| formula | theory | shortest interfacial contact distance [Å] |
|---|---|---|
| rhombohedral Ni3S2(10-11) on a rutile RuO2(100) substrate, coincidence cell 4 | ML-r²SCAN+rVV10 | 1.85 |